crystal & symmetry & theory & CB spin splitting [meV] \\
\hline
Y12BiTa3O28 & P2 & ML-r2SCAN + SOC & 0 \\
BaMo(OH)₆ & P2₁/c, monoclinic & ML-r2SCAN + SOC & 0 \\
KH₅PbC₅O₅ & P1̄, triclinic & ML-r2SCAN + SOC & 0 \\
CaGeSe2 & C2/c & ML-r2SCAN + SOC & 0 \\
RbLiCrO4 & P63 & ML-r2SCAN + SOC & 0 \\
CsKSnBr₆ & P312, trigonal & ML-r2SCAN + SOC & 0 \\
Ga5Al7O17 & Cm & ML-r2SCAN + SOC & 0 \\
Ca₂GeS₈O₂₈ & P2₁/c, monoclinic & ML-r2SCAN + SOC & 0 \\
Sr₃Ca₅MnSi₂N₉ & P2₁/c, monoclinic & ML-r2SCAN + SOC & 0 \\
Sr₄B₄SbNO₇ & Cmm2, orthorhombic & ML-r2SCAN + SOC & 0 \\
CuSbP₂Se₆ & Pbam, orthorhombic & ML-r2SCAN + SOC & 0 \\
Li₄Tl₃In₃As₅Br₅ & C2/m, monoclinic & ML-r2SCAN + SOC & 0 \\
Rb₂InHCl₆ & Cm, monoclinic & ML-r2SCAN + SOC & 0 \\
FrInMo₂O₈ & Pnnm, orthorhombic & ML-r2SCAN + SOC & 0 \\
RbF & Fm-3m & ML-r2SCAN + SOC & 0 \\
InBi₃Te₆ & P2₁/m, monoclinic & ML-r2SCAN + SOC & 0 \\
Al₄TiSe₈ & C2/m, monoclinic & ML-r2SCAN + SOC & 0 \\
RhScF₆ & Fm3̄m, cubic & ML-r2SCAN + SOC & 0 \\
K₂MgSe₂ & P2₁/m, monoclinic & ML-r2SCAN + SOC & 0 \\
Ba(BF₄)F & P2₁/m, monoclinic & ML-r2SCAN + SOC & 0 \\
Cs₄CuGaTe₄ & P1̄, triclinic & ML-r2SCAN + SOC & 0 \\
Rb₂SrZn₂S₄ & C2/m, monoclinic & ML-r2SCAN + SOC & 0 \\
C7H6CdO4Ag2 & P21/c & ML-r2SCAN + SOC & 0 \\
Fr₂RbTaTe₄ & Imm2, orthorhombic & ML-r2SCAN + SOC & 1 \\
Sr₄AcPr₃Bi₄O₁₆ & Cmcm, orthorhombic & ML-r2SCAN + SOC & 0 \\
C18H38P4O7 & C2 & ML-r2SCAN + SOC & 0 \\
BaAl₂Tl₃I₂Cl₉ & P2/c, monoclinic & ML-r2SCAN + SOC & 0 \\
KTl₂PO₄ & Pmn2₁, orthorhombic & ML-r2SCAN + SOC & 1 \\
Cs₂TcGe₃N₇ & Cmcm, orthorhombic & ML-r2SCAN + SOC & 0 \\
Cs₂Sb₂Se & C2/m, monoclinic & ML-r2SCAN + SOC & 0 \\
C₆H₈BrYO & P2₁/c, monoclinic & ML-r2SCAN + SOC & 0 \\
K₂LiPrInP₇ & P2₁2₁2₁, orthorhombic & ML-r2SCAN + SOC & 0 \\